Learned estimates of DFT results (not calculations)

ML-r2SCAN run on BaGaGe3 (I4mm) finished: plasma frequency = 5.80 eV
ML-r2SCAN run on Ag7Ge3 (C2/m) finished: plasma frequency = 6.01 eV
ML-r2SCAN run on GdCo2B6 (Immm) finished: plasma frequency = 2.73 eV
ML-r2SCAN run on Ta2Al7Cu3Ag6 (C2/c) finished: plasma frequency = 3.52 eV
ML-r2SCAN run on Sm2Ga2Se (R-3m) finished: plasma frequency = 3.00 eV
ML-r2SCAN run on Hf6PtPd2 (P-62m) finished: plasma frequency = 3.15 eV
ML-r2SCAN run on AgAu6Zn2 (C2/m) finished: plasma frequency = 7.52 eV
ML-r2SCAN run on Ta3Ti3Sn2Ge4B9 (Cmcm) finished: plasma frequency = 3.47 eV
ML-r2SCAN run on Mo5Si2 (Pm) finished: plasma frequency = 3.76 eV
ML-r2SCAN+rVV10 run on Sr2GaAl (P63/mmc) finished: plasma frequency = 2.42 eV
ML-r2SCAN run on Al3V3ZnFe5 (P42/nmc) finished: plasma frequency = 2.20 eV
ML-r2SCAN run on TaAsP (C2/m) finished: r2SCAN plasma frequency = 1.58 eV